{"formula": "hexagonal AlN(0001)B/monoclinic Ag₂SiS₃(101̄) heterostructure", "xc": "ML-r2SCAN+rVV10 with HSE06 band edges", "E_v(film) - E_v(substrate) [eV]": -1.29}
{"formula": "tetragonal AgInS₂(110)/tetragonal PrOI(001) heterostructure", "xc": "ML-r2SCAN+rVV10 with HSE06 band edges", "remark": "4f levels left out", "E_v(film) - E_v(substrate) [eV]": 0.76}